# Estimates from a network trained on simulations for real and hypothetical materials

a Ni$_{3}$Nb/Al$_{2}$O$_{3}$ stack was studied in ML-r²SCAN (remark: a learned potential made the glass; this method failed a lab check), where its Φ$_{m}$,eff equals 4.26 eV.
a RuCa/Al$_{2}$O$_{3}$ stack was studied in ML-r²SCAN (remark: a learned potential made the glass; this method failed a lab check), where its Φ$_{m}$,eff equals 3.30 eV.
Within ML-r²SCAN, a Ta$_{3}$Zn/HfSiO$_{4}$ stack, with 7 interfacial O atoms per nm² (remark: a learned potential made the glass; this method failed a lab check) is found to have a Φ$_{m}$,eff of 4.45 eV.
a Rh$_{3}$Ni/Al$_{2}$O$_{3}$ stack was studied in ML-r²SCAN (remark: a learned potential made the glass; this method failed a lab check), where its Φ$_{m}$,eff equals 4.79 eV.